Estimated by a model fitted to DFT

Q: What does ML-DFT-HSE06 give for H on Si's site next to S on C's site in 4H-SiC (P63mc)?
A: The pairing energy for H_Si′ + S_C•• ⇌ (H_Si-S_C)• (energy cost of separating the pair) is 2.82 eV.

Task: estimate the ML-predicted DFT-HSE06 result for the lanthanum–calcium complex (La_Zr–Ca_Zr) in HfZrO₄ (#7) (ordered alloy structure).
Answer: pairing energy for Fermi level at the host's own trapped hole's level (energy cost of separating the pair) 0.65 eV